ML-RPBE gives trigonal CeNZr(10-11) (P3m1) an adsorption energy of atomic hydrogen at the GGA-RPBE level of -1.1 eV.
ML-RPBE gives orthorhombic AgCNb3(112) (Cmcm) a CO adsorption energy (RPBE) of -2.5 eV.
ML-RPBE predicts that cubic Mn3Ni8Si5(221) (Pm-3m) has an adsorption energy of atomic hydrogen at the GGA-RPBE level of -0.6 eV.
ML-r2SCAN meta-GGA predicts that the (001) surface of NbB2 (I41/amd) has a NH2 adsorption energy (r2SCAN) of -0.5 eV.
ML-r2SCAN meta-GGA predicts that the (11-26) surface of Fe3Co3Nb2 (R3m) has a r2SCAN-calculated sulfur adsorption energy ΔE_S of -3.3 eV.
ML-BEEF-vdW, on RPBE's structures predicts that cubic WY3(100) (Pm-3n) has an E_ads of CO (BEEF-vdW) of -2.9 eV.
ML-RPBE gives the (010) surface of Hf5Pd5In2Pt8 (P2/c) a CO adsorption energy (RPBE) of -0.9 eV.
ML-RPBE predicts that orthorhombic GaIn2PdSb2Sc2(001) (Pmmm) has an adsorption energy of atomic oxygen at the GGA-RPBE level of -0.2 eV.
ML-BEEF-vdW, on RPBE's structures predicts that the (110) surface of Ba2CaMg6In3Pd12 (Fd-3m) has an E_ads of CO (BEEF-vdW) of -1.1 eV.
ML-r2SCAN meta-GGA predicts that tetragonal Cu8Pt(112) (I4/mmm) has a CO adsorption energy (r2SCAN) of -1.7 eV.
ML-RPBE gives the (010) surface of Pd8AlSn2 (Immm) an adsorption energy of atomic oxygen at the GGA-RPBE level of 1.4 eV.
an ML model of the study of adsorption in HSE06 (starting from r2SCAN's structures) gives tetragonal BaMg9Zn2(110) (I4_1/amd) an adsorption energy E_ads of C at the HSE06 level of 2.9 eV.
ML-RPBE predicts that the (102) surface of AlMo3W (P21) has an adsorption energy of atomic oxygen at the GGA-RPBE level of -1.6 eV.
an ML model of the study of adsorption in HSE06 (starting from r2SCAN's structures) gives rhombohedral CaRh4Zr3(01-12) (R-3m) a ΔE_ads(CO) at the HSE06 level of -2.1 eV.
ML-r2SCAN meta-GGA predicts that the (112) surface of ZrRhPdCu (Pmmm) has a r2SCAN-calculated hydrogen adsorption energy ΔE_H of -0.9 eV.
ML-RPBE predicts that tetragonal Ca4Rh3Si(112) (P4/mmm) has an OH adsorption energy (RPBE) of -1.7 eV.
ML-r2SCAN meta-GGA predicts that tetragonal Ga3Mg(112) (I4/mmm) has a r2SCAN-calculated hydrogen adsorption energy ΔE_H of 0.2 eV.
an ML model of the study of adsorption in HSE06+D4 (starting from r2SCAN's structures) predicts that rhombohedral Ga2IrLi4Pt(11-20) (R3m) has a HSE06-D4 Ead of S of -2.4 eV.
an ML model of the study of adsorption in HSE06+D4 (starting from r2SCAN's structures) gives the (110) surface of Fe13Si3 (Pm-3m) a HSE06-D4 Ead of H of -1.0 eV.
ML-RPBE predicts that tetragonal La2Pd2Sb(201) (P4/mbm) has a CH3 adsorption energy (RPBE) of 0.8 eV.
an ML model of the study of adsorption in HSE06 (starting from r2SCAN's structures) gives trigonal CaLaO6Pu(10-10) (P-31c) an adsorption energy E_ads of F at the HSE06 level of 1.1 eV.
an ML model of the study of adsorption in HSE06+D4 (starting from r2SCAN's structures) gives trigonal As2CTa2(01-11) (P-3m1) a H2O adsorption energy (HSE06+D4) of -0.6 eV.
ML-RPBE predicts that monoclinic CrGa14La21W(021) (C2/c) has an adsorption energy of atomic sulfur at the GGA-RPBE level of -3.3 eV.
ML-RPBE predicts that the (11-28) surface of ZnGa2GeN4 (P32) has an adsorption energy of atomic chlorine at the GGA-RPBE level of -0.6 eV.
ML-RPBE gives cubic Cu3Se(310) (Pm-3m) an adsorption energy of atomic nitrogen at the GGA-RPBE level of 1.5 eV.
ML-r2SCAN meta-GGA gives tetragonal Cu2PdY3(001) (P4mm) a r2SCAN-calculated fluorine adsorption energy ΔE_F of -3.0 eV.
ML-RPBE gives tetragonal F6IrLi2(001) (P4_2/mnm) an adsorption energy of atomic nitrogen at the GGA-RPBE level of 3.4 eV.
an ML model of the study of adsorption in HSE06+D4 (starting from r2SCAN's structures) predicts that the (001) surface of LaAu2Bi2 (P4/nmm) has a HSE06-D4 Ead of S of -0.8 eV.
ML-r2SCAN meta-GGA predicts that tetragonal AgCu2PS4(001) (I-42m) has a r2SCAN-calculated chlorine adsorption energy ΔE_Cl of 0.2 eV.
an ML model of the study of adsorption in HSE06 (starting from r2SCAN's structures) gives the (10-12) surface of Al3SbTe6 (P-31c) a ΔE_ads(HCOO) at the HSE06 level of -1.1 eV.
ML-RPBE predicts that monoclinic AlGaPdPt(100) (P2_1) has an OOH adsorption energy (RPBE) of 3.3 eV.
ML-RPBE gives the (001) surface of IrPd (P4/nmm) a CO adsorption energy (RPBE) of -1.1 eV.